# Learned estimates of DFT results (not simulated directly)

Ni(111) on SrF2(110) (fluorite structure) by ML-r2SCAN+rVV10 (remark: this method failed a lab check) -> interfacial work of separation 0.54 J m⁻²
NiAl(110) on MoN(10−11) (δ-MoN structure) by ML-r2SCAN+rVV10 (remark: this method failed a lab check) -> interfacial work of separation 3.02 J m⁻²
Na (110) coating on CaWO4 (001) by ML-r2SCAN+rVV10 (remark: this method failed a lab check) -> interfacial work of separation 0.46 J m⁻²
Rh (001) coating on Sr-terminated SrHfO3 (010) by ML-r2SCAN+rVV10 (remark: this method failed a lab check) -> interfacial work of separation 1.34 J m⁻²
CuZn(110) on HfSiO4(100) (zircon structure) by ML-r2SCAN+rVV10 (remark: this method failed a lab check) -> interfacial work of separation 0.75 J m⁻²
Cd (0001) coating on LiYF4 (112) by ML-r2SCAN+rVV10 (remark: this method failed a lab check) -> interfacial work of separation 0.31 J m⁻²
CuPd (110) coating on NbSi2 (11−21) by ML-r2SCAN+rVV10 (remark: this method failed a lab check) -> interfacial work of separation 3.75 J m⁻²
Al (001) coating on Hf-terminated SrHfO3 (101) by ML-r2SCAN+rVV10 (remark: this method failed a lab check) -> interfacial work of separation 1.35 J m⁻²
Sb (0001) coating on ZrSiO4 (100) by ML-r2SCAN+rVV10 (remark: this method failed a lab check) -> interfacial work of separation 0.35 J m⁻²
Na (110) coating on rutile-type TiO2 (100) by ML-r2SCAN+rVV10 (remark: this method failed a lab check) -> interfacial work of separation 1.05 J m⁻²
Li (110) coating on Zr-terminated CaZrO3 (010) by ML-r2SCAN+rVV10 (remark: this method failed a lab check) -> interfacial work of separation 1.27 J m⁻²
Pt (001) coating on Na2O (110) by ML-r2SCAN+rVV10 (remark: this method failed a lab check) -> interfacial work of separation 1.65 J m⁻²
Cu (001) coating on LiF (110) by ML-r2SCAN+rVV10 (remark: this method failed a lab check) -> interfacial work of separation 0.55 J m⁻²
TiAl (101) coating on VB (111) by ML-r2SCAN+rVV10 (remark: this method failed a lab check) -> interfacial work of separation 4.33 J m⁻²
Cr (110) coating on Sn-terminated CaSnO3 (010) by ML-r2SCAN+rVV10 (remark: this method failed a lab check) -> interfacial work of separation 3.23 J m⁻²
Cr (110) coating on RhSi (110) by ML-r2SCAN+rVV10 (remark: this method failed a lab check) -> interfacial work of separation 3.83 J m⁻²
Al (111) coating on Mo2C (101) by ML-r2SCAN+rVV10 (remark: this method failed a lab check) -> interfacial work of separation 3.42 J m⁻²
Na(110) on Ti-ended TiB2(0001) (aluminium diboride structure) by ML-r2SCAN+rVV10 (remark: this method failed a lab check) -> interfacial work of separation 1.44 J m⁻²
Ir (111) coating on Y2O3 (110) by ML-r2SCAN+rVV10 (remark: this method failed a lab check) -> interfacial work of separation 1.52 J m⁻²
CuPd (110) coating on TaN-terminated Ta2N (−12−11) by ML-r2SCAN+rVV10 (remark: this method failed a lab check) -> interfacial work of separation 3.91 J m⁻²
Ga (010) coating on Mg-terminated MgB2 (0001) by ML-r2SCAN+rVV10 (remark: this method failed a lab check) -> interfacial work of separation 2.01 J m⁻²
Pt (111) coating on Pd2Si (0001) by ML-r2SCAN+rVV10 (remark: this method failed a lab check) -> interfacial work of separation 3.54 J m⁻²
Os (0001) coating on Al2SiO5 (001) by ML-r2SCAN+rVV10 (remark: this method failed a lab check) -> interfacial work of separation 1.04 J m⁻²
Au (111) coating on PdCoO2 (01−12) by ML-r2SCAN+rVV10 (remark: this method failed a lab check) -> interfacial work of separation 1.44 J m⁻²